Estimates from a network trained on simulations for possibly hypothetical materials (not calculations).

Within ML-DFT-r2SCAN, cubic W3HfN4 in #221 is found to have a vm of 2.73 km s⁻¹.